Surrogate-model predictions

* β-Ga2O3 in C2/m, I on O's site next to Ta on Ga's site: ML-predicted HSE06 (remark: shallow levels aren't counted) (+/2+) double donor level above the valence band 3.15 eV
* 4H-SiC, Ge_C–V_C pair: surrogate HSE06 binding energy of the complex (positive if bound) for Ge_C[0] + V_C[2-] ⇌ (Ge_C-V_C)[2-] 1.33 eV
* m-HfO2, Ag_Hf–N_i pair: estimated HSE06 binding energy of the complex (positive if bound) for Ag_Hf[-] + N_i[3+] ⇌ (Ag_Hf-N_i)[2+] 2.19 eV
* orthorhombic Si2N2O, vanadium hopping between interstitial positions, +1 charge state: ML-estimated r2SCAN migration barrier 0.6 eV